Estimated by a model fitted to DFT

Crystal; Theory; Remark; Work of separation [J/m²]
PbBrF(001)/BP(100); ML-predicted r²SCAN+rVV10; -; 0.25
C2/m Sr2Ru3O10(10-1) on F-43m ZnSe(100); ML-predicted r²SCAN+rVV10; this method failed a lab check: work of separation; 1.12
Pt3Ge(112)/YF3(010); ML-predicted r²SCAN+rVV10; this method failed a lab check: work of separation; 0.38
P6/mmm YB2(11-20) on P-6m2 ZrTe(10-10); ML-predicted r²SCAN+rVV10; -; 1.23
Zr5Te4(110)/hexagonal Si3N4(10-10); ML-predicted r²SCAN+rVV10; this method failed a lab check: work of separation; 1.86
Ba(110) on MgWO4(010) (wolframite structure); ML-predicted r²SCAN+rVV10; this method failed a lab check: a work of adhesion's change between two substrates; 1.07
Fm-3m Ag(100) on Cc Cu2GeS3(010); ML-predicted r²SCAN+rVV10; this method failed a lab check: work of separation; 1.26
MgI2(0001)/Mg2Sn(111); ML-predicted r²SCAN+rVV10; -; 0.21
Fm-3m Rb2PtCl6(111) on P63mc InN(0001)A; ML-predicted r²SCAN+rVV10; -; 0.84
MnAl(001)/AgScO2(01-12); ML-predicted r²SCAN+rVV10; this method failed a lab check: work of separation; 2
P-6m2 MoC(10-11) on Pnnm CrB4(100); ML-predicted r²SCAN+rVV10; -; 4.55
RhSi(111)/Yb(111); ML-predicted r²SCAN+rVV10; -; 3.58